sodium boride Na3B20 (Cmmm, No. 65) / ML-r2SCAN meta-GGA / vibrational free energy F_vib at T = 1000 K -68 meV/atom
TaHg intermetallic (P213, No. 198) / ML-r2SCAN meta-GGA / vibrational free energy F_vib at T = 1000 K -512 meV/atom
Ba4Sn4Sb7As (P-3m1, No. 164) / ML-r2SCAN meta-GGA / vibrational free energy F_vib at T = 1000 K -551 meV/atom
gadolinium aluminum iridium oxide GdAlIr2O7 (P4mm, No. 99) / ML-r2SCAN meta-GGA / vibrational free energy F_vib at T = 1000 K -195 meV/atom
Sc6Sn4Rh8Au (Pmc21) / ML-r2SCAN meta-GGA / vibrational free energy F_vib at T = 1000 K -409 meV/atom
Mg2BiNbO6 (P1) / ML-r2SCAN+U / vibrational free energy F_vib at T = 1000 K -220 meV/atom
FeBr3 (C2/m) / ML-r2SCAN+rVV10 / vibrational free energy F_vib at T = 1000 K -472 meV/atom
BaIr2Mg9 intermetallic (P6/mmm, No. 191) / ML-r2SCAN meta-GGA / vibrational free energy F_vib at T = 1000 K -390 meV/atom